About these data: all values are estimated by a machine-learned model of the named method and are neither calculated nor measured. Some random noise has been added.

For SiGe (F-43m) with the As-on-Ge substitution sitting right next to Sc occupying one Si site, estimated HSE06 gives the pair binding energy (energy of the isolated neutral defects minus that of the neutral pair) as 2.0 eV.
At the estimated r2SCAN level, the segregation energy (final minus initial energy as the dopant leaves the semiconductor interior for the best interface site) for Se on the Si sublattice at the buried interface of Lu5Si3-covered Si(001) (remark: an idealized interface) is -3.4 eV.
The short answer is that the estimated HSE06 neutral-state binding energy for one P atom in place of a host Be atom and Si on the O sublattice in adjacent positions in the wurtzite BeO lattice is 5.0 eV.
System: the nearest-neighbour configuration of As substituting for Si and Li substituting for Ge in SiGe, ordered as zinc blende (the real alloy is random) (remark: all defects neutral); functional: estimated HSE06; defect-defect binding energy: about 2.32 eV.
Estimated r2SCAN puts the segregation energy (best interface site versus semiconductor bulk, negative values favour pile-up) for the In-on-Si substitution in the interfacial region of Hf3Si2/Si(111) (remark: an idealized interface) at -0.64 eV.
The binding energy (cost of moving the two defects far apart, all species neutral) that estimated HSE06 assigns to the nearest-neighbour pair of the Cu-on-Si substitution and Ba on a host lattice site in silicon is 2.11 eV.
Estimated r2SCAN+rVV10 predicts the interfacial work of separation for the Mo(110)/X1 oxyorthosilicate-type La2SiO5(-101) junction incorporating P at an areal density of 6.2 nm^-2 (remark: this method failed a lab check: a work of adhesion's change between two substrates) to be 0.7 J/m².
With exchange and correlation described by estimated r2SCAN, the interface segregation energy (referenced to the dopant inside the semiconductor, negative if the best interface site attracts it) for the Fe3Si (D03)/Si(111) interface with substitutional B on the Si site (remark: an idealized interface) is -0.2 eV.
For ZnO containing As occupying one O site and one Ag atom in an interstitial position as nearest neighbours, the estimated HSE06 defect-pair binding energy (all species neutral, positive for attraction) is about 2.11 eV.
Note on the PtIn2/Si(111) heterointerface hosting Be substituting for Si (remark: an idealized interface): best-site segregation energy with estimated r2SCAN is -1.7 eV.
For the dopant segregation energy for a single Ni interstitial at the interface of Ge(110) with an overlayer of CaGe (CrB type) (remark: an idealized interface), the estimated r2SCAN value is -0.98 eV.
For a monovacancy with one As substituted in its first shell in Ge (Fd-3m) after capturing the Hf interstitial, the capture energy (drop in energy on adding one neutral interstitial to the neutral cluster) expected from estimated HSE06 is 3.4 eV.
For Si containing Hf at an interstitial site attached to a vacancy decorated with two In on adjacent substitutional sites, the trapping energy (energy released when the neutral cluster binds one more neutral interstitial) at the estimated HSE06 level of theory is 2.4 eV.
